compound & space group & functional & estimated E$_g$ [eV] \\
\hline
Sc4(SO4)Te & P213 & ML-r2SCANh & 2.49 \\